Properties predicted by machine learning for possibly hypothetical materials (not first-principles results).

ML-r²SCAN run on Y3Er8SbSe6S5 in Cm finished: plasma frequency along the direction where it is lowest = 2.45 eV
ML-r²SCAN run on Y2Au3Pd6 in P-62m finished: plasma frequency along the direction where it is lowest = 3.40 eV
ML-r²SCAN run on DyMn3Co14SiGe2 in P4/nmm finished: plasma frequency along the direction where it is lowest = 2.43 eV
ML-r²SCAN run on LaYFe2Si2 in P4mm finished: plasma frequency along the direction where it is lowest = 1.60 eV
ML-r²SCAN run on Sc4PtIn3 in P4/mmm finished: plasma frequency along the direction where it is lowest = 3.07 eV
ML-r²SCAN run on NiCu6Ag in P4/mmm finished: plasma frequency along the direction where it is lowest = 6.24 eV
ML-r²SCAN run on Sr3Au6Bi5 in Immm finished: plasma frequency along the direction where it is lowest = 2.64 eV
ML-r²SCAN run on BaSr2Ag4 in Immm finished: plasma frequency along the direction where it is lowest = 3.03 eV